These calculated values have been blurred a little, so none is exact

## β-Ga2O3, extra H atom between lattice sites immediately neighbouring the S_O substitutional defect
approximate HSE06 results
binding energy (positive if they attract) (between neutral defects): -0.17 eV

## β-Si3N4 (P63/m), phosphorus substituting for silicon paired with the silicon vacancy
approximate HSE06 results
remark: P_Si–v_Si(-5) may not be converged; P_Si–v_Si can rearrange into a lower defect; v_Si(-4) may not be converged; v_Si can rearrange into a lower defect
reaction energy gain for P_Si(-1) + v_Si(-4) → P_Si–v_Si(-5): -0.5 eV

## B4 ZnO, In_Zn-Li_Zn complex
approximate HSE06 results
remark: Li_Zn probably holds its hole too weakly here
binding energy with the Fermi level at the conduction band's bottom: 0.67 eV

## MgO (Fm-3m), Ga_Mg-V_O pair
approximate HSE06 results
binding energy of the pair in charge state -1: 0.14 eV

## zinc-blende SiGe (F-43m), vacant Si site beside P replacing a Si atom, an ordered alloy
approximate HSE06 results
remark: P_Si–v_Si(-1) can rearrange into a lower defect; P_Si–v_Si can rearrange into a lower defect; P_Si(+1) can rearrange into a lower defect
binding energy (attraction positive) for P_Si(+1) + v_Si(-2) → P_Si–v_Si(-1): 0.93 eV

## monoclinic ZrO2 (P21/c), Ge on Zr's site next to interstitial F
approximate HSE06 results
remark: Ge_Zr–F_i can rearrange into a lower defect; the host may rearrange around F_i(0); F_i can rearrange into a lower defect
binding energy, neutral complex from neutral partners: 0.35 eV

## α-quartz SiO2, C on the Si site next to a missing O atom
approximate HSE06 results
remark: some electrons of C_Si–v_O(-3) may be the host's own; C_Si–v_O(-3) may not be converged; some electrons of C_Si(-2) may be the host's own; the host may rearrange around C_Si(-2)
energy released by the reaction C_Si(-2) + v_O(-1) → C_Si–v_O(-3): 1.54 eV

## o-HfO2 (Pca21), nearest-neighbour pair of the H_i defect and one O atom in an interstitial position
approximate HSE06 results
binding energy of the pair in charge state +2: 0.49 eV

## wurtzite GaN (P63mc), As_N substitutional defect next to Al occupying one Ga site
approximate HSE06 results
complex binding energy, Al_Ga(0) + As_N(+1) + h⁺ → Al_Ga–As_N(+2): -0.76 eV

## 4H-SiC (P63mc), phosphorus substituting for silicon beside magnesium replacing a silicon atom
approximate HSE06 results
binding energy of the +1 complex: 0.25 eV

## diamond-cubic Ge (Fd-3m), nearest-neighbour pair of a single O interstitial and the Sb_Ge substitutional defect
approximate HSE06 results
reaction energy gain for Sb_Ge(+1) + O_i(0) → Sb_Ge–O_i(+1): -0.03 eV

## wurtzite AlN, C-on-N substitution next to the Ga-on-Al substitution
approximate HSE06 results
remark: C_N–Ga_Al(+5) may not be converged; C_N(+5) may not be converged
binding energy (positive if they attract) (C_N(+5) + Ga_Al(0) → C_N–Ga_Al(+5)): 0.91 eV

## zircon (ZrSiO4), P occupying one Si site as a nearest neighbour of P at a site normally held by Si
approximate HSE06 results
remark: some electrons of P_Si–P_Si(-4) may be the host's own; P_Si–P_Si(-4) may not be converged; some electrons of P_Si(-3) may be the host's own
energy lowering upon pairing, P_Si(-3) + P_Si(-1) → P_Si–P_Si(-4): -0.15 eV

## zircon-type HfSiO4, P_Si substitution beside F substituting for O
approximate HSE06 results
remark: some electrons of F_O–P_Si(-6) may be the host's own; F_O–P_Si(-6) may not be converged; the host may rearrange around F_O–P_Si(-6); the host may rearrange around F_O(-1); some electrons of P_Si(-5) may be the host's own; P_Si(-5) may not be converged
binding energy (positive if they attract) (F_O(-1) + P_Si(-5) → F_O–P_Si(-6)): 2 eV

## 2H-WSe2 (P63/mmc), selenium vacancy beside a Cl_Se substitution
approximate HSE06 results
pair binding energy for a Fermi level at the valence band's top: 0.28 eV

## cubic GaAs, Si on Ga's site next to Zn on Ga's site
approximate HSE06 results
binding energy, neutral complex from neutral partners: 1.93 eV

## bixbyite In2O3, Zr substituting for In next to one Mo atom in place of a host In atom
approximate HSE06 results
binding energy at E_F = the conduction band's bottom: -0.25 eV

## sinoite (Si2N2O), V_O defect adjacent to the V_O defect
approximate HSE06 results
binding energy in the neutral charge state: -0.21 eV

## HfZrO4 (Pc), single Sc atom replacing Hf directly beside Si substituting for Hf, an ordered alloy
approximate HSE06 results
binding energy for Sc_Hf(-1) + Si_Hf(+1) → Sc_Hf–Si_Hf(0): -0.11 eV

## silicon, B on Si's site next to Se on Si's site
approximate HSE06 results
Fermi-level-dependent binding energy at the valence band's top: 1.13 eV

## bulk hexagonal BN, B substituting for N with a single C atom replacing N as its nearest neighbour
approximate HSE06 results
equilibrium binding energy at mid-gap: 0.28 eV